# Predictions of a model fitted to DFT for real and hypothetical materials

formula, method, remark, interfacial work of separation [J/m^2]
cubic YNi2 (110) deposited on orthorhombic Ba2ZnBi2 (011), ML-r2SCAN+rVV10, this method failed a lab check, 1.89
tetragonal Sn (110) deposited on cubic Tm2O3 (110), ML-r2SCAN+rVV10, this method failed a lab check, 0.88
"cubic NdSe (100) deposited on cubic CsF (100), fit 2", ML-r2SCAN+rVV10, this method failed a lab check, 0.43
cubic Pb (111) deposited on cubic ScNi2 (111), ML-r2SCAN+rVV10, this method failed a lab check, 2.45
Im-3m Ta(110) on Fm-3m DyH2(111), ML-r2SCAN+rVV10, this method failed a lab check, 2.54
Fm-3m HoS(100) on Fm-3m SrO(100), ML-r2SCAN+rVV10, this method failed a lab check, 0.66
tetragonal Mo2N (001) deposited on rhombohedral MoS2 (0001), ML-r2SCAN+rVV10, this method failed a lab check, 1.39
tetragonal YPO4 (100) deposited on orthorhombic RuSb2 (010), ML-r2SCAN+rVV10, this method failed a lab check, 0.49